{"compound": "triclinic C4H10CaN8O6", "space_group": "No. 2", "method": "ML-r2SCAN with spin–orbit coupling", "valence spin splitting coefficient α [eV Å]": 0.000}
{"compound": "triclinic C18H34N4O10Hf", "space_group": "No. 2", "method": "ML-r2SCAN with spin–orbit coupling", "valence spin splitting coefficient α [eV Å]": 0.000}
{"compound": "triclinic Nb2Mg2S7", "space_group": "No. 2", "method": "ML-r2SCAN with spin–orbit coupling", "valence spin splitting coefficient α [eV Å]": 0.000}
{"compound": "tetragonal Pa2RbCsH4Cl16", "space_group": "No. 99", "method": "ML-r2SCAN with spin–orbit coupling", "valence spin splitting coefficient α [eV Å]": 0.072}
{"compound": "monoclinic Zr2Sr5N6", "space_group": "No. 15", "method": "ML-r2SCAN with spin–orbit coupling", "valence spin splitting coefficient α [eV Å]": 0.000}
{"compound": "monoclinic Sr2H2S3", "space_group": "No. 12", "method": "ML-r2SCAN with spin–orbit coupling", "valence spin splitting coefficient α [eV Å]": 0.000}
{"compound": "rhombohedral MgRb4P2", "space_group": "No. 166", "method": "ML-r2SCAN with spin–orbit coupling", "valence spin splitting coefficient α [eV Å]": 0.000}
{"compound": "tetragonal Mg2KRb2Cl7", "space_group": "No. 139", "method": "ML-r2SCAN with spin–orbit coupling", "valence spin splitting coefficient α [eV Å]": 0.000}
{"compound": "orthorhombic CuHfY8O12F8", "space_group": "No. 23", "method": "ML-r2SCAN with spin–orbit coupling", "valence spin splitting coefficient α [eV Å]": 0.080}
{"compound": "tetragonal AlMg2AgTe4", "space_group": "No. 121", "method": "ML-r2SCAN with spin–orbit coupling", "valence spin splitting coefficient α [eV Å]": 0.254}
{"compound": "monoclinic TlLiNa3RbI3Br15", "space_group": "No. 9", "method": "ML-r2SCAN with spin–orbit coupling", "valence spin splitting coefficient α [eV Å]": 0.147}
{"compound": "tetragonal Cd4Mg2As3P", "space_group": "No. 90", "method": "ML-r2SCAN with spin–orbit coupling", "valence spin splitting coefficient α [eV Å]": 0.147}
{"compound": "trigonal HfLiKF6", "space_group": "No. 163", "method": "ML-r2SCAN with spin–orbit coupling", "valence spin splitting coefficient α [eV Å]": 0.000}
{"compound": "Fr3Rb5Hg4Br10F6", "space_group": "R-3m", "method": "ML-r2SCAN with spin–orbit coupling", "valence spin splitting coefficient α [eV Å]": 0.000}
{"compound": "monoclinic YAs15O24", "space_group": "No. 6", "method": "ML-r2SCAN with spin–orbit coupling", "valence spin splitting coefficient α [eV Å]": 0.072}
{"compound": "C26H34Ag2N10O6", "space_group": "P-1", "method": "ML-r2SCAN with spin–orbit coupling", "valence spin splitting coefficient α [eV Å]": 0.000}
{"compound": "Li3Ca2PaS6", "space_group": "C2/m", "method": "ML-r2SCAN with spin–orbit coupling", "valence spin splitting coefficient α [eV Å]": 0.000}
{"compound": "orthorhombic SnCa2Te4", "space_group": "No. 62", "method": "ML-r2SCAN with spin–orbit coupling", "valence spin splitting coefficient α [eV Å]": 0.000}
{"compound": "triclinic C24H24N4O4Mo", "space_group": "No. 2", "method": "ML-r2SCAN with spin–orbit coupling", "valence spin splitting coefficient α [eV Å]": 0.000}
{"compound": "monoclinic Nb8YGd7O32", "space_group": "No. 5", "method": "ML-r2SCAN with spin–orbit coupling", "valence spin splitting coefficient α [eV Å]": 0.061}
{"compound": "triclinic K2Bi2La2P4O18H2", "space_group": "No. 2", "method": "ML-r2SCAN with spin–orbit coupling", "valence spin splitting coefficient α [eV Å]": 0.000}
{"compound": "orthorhombic Rb8Te2PAu4N", "space_group": "No. 36", "method": "ML-r2SCAN with spin–orbit coupling", "valence spin splitting coefficient α [eV Å]": 0.121}
{"compound": "triclinic AuZrNa3O5", "space_group": "No. 2", "method": "ML-r2SCAN with spin–orbit coupling", "valence spin splitting coefficient α [eV Å]": 0.000}
{"compound": "trigonal Bi2Te2BrCl", "space_group": "No. 156", "method": "ML-r2SCAN with spin–orbit coupling", "valence spin splitting coefficient α [eV Å]": 0.755}